Surrogate-model predictions

Crystal  Symmetry  System  Theory  Migration barrier [eV]
scandium oxide  Ia-3, no. 206  interstitial S diffusion, bixbyite, neutral charge state  ML-estimated r²SCAN  1.39
Al2O3  C2/m  Cu migration by the interstitial mechanism, θ-phase, charge +2  ML-estimated r²SCAN  0.32
aluminum nitride  P6_3mc, no. 186  Al-vacancy-assisted migration of Al-site Ba, wurtzite, 4- charge state  ML-HSE  3.08
silicon carbide  F-43m, no. 216  Si-vacancy-assisted migration of Si-site I, 3C, 1- charge state  ML-r²SCAN  4.69
tungsten disulfide  P6_3/mmc, no. 194  interstitial Hf diffusion, bulk 2H, 2+ charge state  ML-predicted r²SCAN  1.6
GaSb  F-43m  Pd migration by the interstitial mechanism, zinc-blende, charge 0  ML-estimated r²SCAN  0.33
gallium arsenide  F-43m, no. 216  interstitial O diffusion, zinc-blende, 2- charge state  ML-estimated r²SCAN  1.79
zinc selenide  F-43m, no. 216  interstitial Nb diffusion, zinc-blende, 2+ charge state  ML-predicted r²SCAN  1.4
zirconia  P2_1/c, no. 14  Zr-vacancy-assisted migration of Zr-site Ca, monoclinic, 6- charge state  ML-HSE  2.5
BAs  F-43m  Cr migration by the interstitial mechanism, zinc-blende, charge 0  ML-estimated r²SCAN  2.26
zinc sulfide  F-43m, no. 216  interstitial Ge diffusion, zinc-blende, 2+ charge state  ML-estimated r²SCAN  0.85